Rough figures, taken from calculations and perturbed at random.

In approximate r2SCAN, the E_rel (lowest found at r = 4.36 Å, q = 0, zero at the nearest pair) associated with the C-C pair (CSi–CSi) in 3C-silicon carbide is about 0.0 eV.
The approximate r2SCAN functional places the E_rel (lowest found at r = 5.36 Å, q = +1, zero at the nearest pair) for the N-vacancy pair (NO–VO) in rhombohedral LAO at 0.3 eV.
[approximate r2SCAN] The E_rel (lowest found at r = 3.08 Å, q = -2, zero at the nearest pair) for the Be-C pair (BeAl–CN) in aluminum nitride is about -0.2 eV.
If you need the E_rel (lowest found at r = 3.64 Å, q = 0, zero at the nearest pair) for Mg on Al's site next to O on N's site in wurtzite AlN (P63mc), approximate r2SCAN gives about 0.71 eV.
Method: approximate r2SCAN; property: E_rel (lowest found at r = 4.47 Å, q = -2, zero at the nearest pair); structure: the N-Sc pair (NO–ScHf) in ferroelectric orthorhombic hafnia; value: about -0.27 eV.
For the Ge-N pair (GeAl–NO) in α-aluminum oxide (R-3c, no. 167), the E_rel (lowest found at r = 3.86 Å, q = 0, zero at the nearest pair) at the approximate r2SCAN level of theory is about 0.77 eV.
Note on In on Sn's site next to In on Sn's site in rutile SnO2 (P42/mnm): E_rel (lowest found at r = 4.76 Å, q = -2, zero at the nearest pair) with approximate r2SCAN is -0.08 eV.
Next is the C-F pair (CO–FO) in monoclinic HZO (Pc, no. 7, chemically ordered alloy), where approximate r2SCAN puts the E_rel (lowest found at r = 4.6 Å, q = -1, zero at the nearest pair) at about -0.01 eV.
For the E_rel (lowest found at r = 4.61 Å, q = +1, zero at the nearest pair) of the O-Re pair (OS–ReMo) in 2H-molybdenum disulphide (P63/mmc, no. 194), approximate r2SCAN yields about -0.10 eV.
